The (111) face of Pt$_2$AuZn$_3$ (space group P4/mmm, tetragonal) was studied in ML-RPBE, where its adsorption energy of H by RPBE equals -0.2 eV.